Machine-learning estimates, not calculations

| compound | space group | case | functional | remark | result |
|---|---|---|---|---|---|
| MgO | Fm-3m | Sn on the Mg sublattice directly beside one H atom in an interstitial position | estimated HSE06 | - | binding energy of the complex formed via Sn_Mg(+1) + H_i(-1) → Sn_Mg–H_i(0) 1.52 eV |
| monoclinic HfO2 | P21/c | Mn on Hf's site next to interstitial Li | ML-estimated HSE06 | - | binding energy (positive if they attract) (Mn_Hf(0) + Li_i(+1) → Mn_Hf–Li_i(+1)) 0.37 eV |
| zinc-blende BN | - | complex of La substituting for B and substitutional Ti on the B sublattice | estimated HSE06 | - | binding energy (positive if they attract) (between neutral defects) 0.57 eV |
| β-Si3N4 | P63/m | I_N-O_N pair | ML-HSE06 | shallow levels aren't counted | ε(+3/+1) referenced to the valence band edge 2.5 eV |
| silicon | - | Ag_Si-Mn_i complex | estimated HSE06 | - | binding energy associated with Ag_Si(-1) + Mn_i(+1) → Ag_Si–Mn_i(0) 1.86 eV |
| HfZrO4 | Pc | Fe substituting for Hf adjacent to one P atom in place of a host Hf atom, an ordered alloy | surrogate HSE06 | - | pair binding energy for a Fermi level at the host's own trapped hole's level 0.26 eV |
| wurtzite GaN | - | nearest-neighbor pair of Si at a N site and C replacing a Ga atom | ML-predicted HSE06 | - | neutral complex dissociation energy 4.22 eV |
| bulk 2H-WSe2 | - | Se at a W site paired with Si at a Se site | estimated HSE06 | - | binding energy (positive if they attract) (between neutral defects) 0.79 eV |
| w-AlN | - | nearest-neighbor pair of an extra, interstitial nitrogen atom and cadmium substituting for aluminum | ML-predicted HSE06 | - | pair binding energy for a Fermi level at mid-gap 0.23 eV |
| cubic Y2O3 | Ia-3 | substitutional tellurium on the oxygen sublattice beside a Ge_Y substitution | ML-predicted HSE06 | - | binding energy (positive if they attract) (Ge_Y(-3) + Te_O(0) → Ge_Y–Te_O(-3)) 1.5 eV |
| 4H-SiC | P63mc | single Al atom replacing C adjacent to Au occupying one Si site | ML-estimated HSE06 | - | defect-pair binding energy for Al_C(-1) + Au_Si(-2) → Al_C–Au_Si(-3) 0.09 eV |
| MoS2 | - | Ta on interstitial sites in charge state +3, bulk 2H | ML-r2SCAN | - | migration barrier 1.48 eV |
| ZrSiO4 | I41/amd | complex of a Ca_Zr substitution and magnesium at a zirconium site | ML-HSE06 | - | binding energy (positive if they attract) (Ca_Zr(-2) + Mg_Zr(0) → Ca_Zr–Mg_Zr(-2)) 0.67 eV |
| Y3Al5O12 | Ia-3d | In migration by the interstitial mechanism, garnet, charge +1 | estimated r2SCAN | - | migration barrier 0.82 eV |
| α-quartz SiO2 | - | Se-on-O substitution as a nearest neighbour of Li substituting for Si | ML-estimated HSE06 | - | binding energy of the complex formed via Li_Si(-1) + Se_O(0) → Li_Si–Se_O(-1) 4.42 eV |
| AlAs | - | Li on Al moving with a neighbouring V_Al with charge -5, zinc-blende | ML-predicted r2SCAN | - | diffusion barrier 1.7 eV |
| quartz-type GeO2 | - | Si substituting for Ge directly beside the Cu_i defect | ML-HSE06 | shallow levels aren't counted | thermodynamic +1/-1 level above the valence band 4.49 eV |
| zinc-blende InP | - | complex of a carbon interstitial and a Na_i interstitial | ML-HSE06 | - | binding energy (positive if they attract) (Fermi level at mid-gap) 0.45 eV |
| θ-Al2O3 | - | O vacancy beside S at an O site | ML-estimated HSE06 | shallow levels aren't counted | ε(0/-1) above the valence band maximum 6.46 eV |
| ZrO2 | P21/c | Ni on the Zr site paired with a Zr vacancy in the -2 charge state, monoclinic | estimated r2SCAN | - | migration barrier 3.08 eV |
| TiO2 | - | +2 state of interstitially diffusing Co, rutile | estimated HSE06 | - | migration enthalpy 0.9 eV |
| bixbyite In2O3 | Ia-3 | 1NN complex of Al on the In sublattice with Ca occupying one In site | surrogate HSE06 | - | fixed-charge binding energy for Al_In(+1) + Ca_In(0) → Al_In–Ca_In(+1) 0.53 eV |
| zinc-blende GaAs | F-43m | indium substituting for gallium next to a tungsten atom occupying a gallium site | ML-estimated HSE06 | shallow levels aren't counted | +2/+1 level relative to the VBM 0.39 eV |
| WC-type TaN | - | Y_Ta bound to a nearest-neighbour Ta vacancy | estimated r2SCAN | - | migration enthalpy 4.04 eV |